Machine-learning estimates, not calculations

* IrGe4(0001) on top of TbHg(111): ML-estimated r2SCAN+rVV10 work of separation 2.87 J/m²
* Ba3Nb2O8(0001) on top of InN(10-10): ML-estimated r2SCAN+rVV10 work of separation 0.89 J/m²